Crystal & Symmetry & Theory & m$_h$ [m₀] \\
\hline
Cs$_2$BaAs$_2$O$_6$ & C2/m, #12 & ML-r2SCAN meta-GGA & 1.99 \\
ordered Mg$_{0.5}$Zn$_{0.5}$F$_2$ & C2/m, #12 & ML-r2SCAN+rVV10 & 4.4 \\
Na$_2$MgSrF$_6$ & P2$_1$/c, #14 & ML-r2SCAN meta-GGA & 17.9 \\
YTaO$_4$ & Cm, #8 & ML-r2SCAN meta-GGA & 2.75 \\
Zr6V3Fe5O19 & Cc & ML-r2SCAN+U & 22.5 \\
Rb2RuCl6 & Fm-3m, cubic & ML-r2SCAN+rVV10 & 5.3 \\
BaAg$_2$GeS$_4$ & I$\bar{4}$2m, #121 & ML-r2SCAN meta-GGA & 0.54 \\
Ba$_4$YO(BO$_3$)$_3$ & Cm, #8 & ML-r2SCAN meta-GGA & 4.1 \\
Tl8BaSnTe6 & I4/m & ML-r2SCAN+rVV10 & 0.276 \\
F$_{14}$H$_{13}$NO$_4$ & P2$_1$2$_1$2$_1$, #19 & ML-r2SCAN+rVV10 & 45 \\
MgGeIn$_2$O$_6$ & C2/c, #15 & ML-r2SCAN meta-GGA & 3.12 \\
ClK2Ga9 & I-4m2 & ML-r2SCAN meta-GGA & 0.218 \\
SrMn2F6 & P63/m & ML-r2SCAN+U & 17.1 \\
BaGa3HgTe2AuI8 & P63/m & ML-r2SCAN+rVV10 & 1.43 \\
MoN2H2 & R3m & ML-r2SCAN+rVV10 & 0.89 \\
TlInSiF$_6$ & P3m1, #156 & ML-r2SCAN meta-GGA & 4.4 \\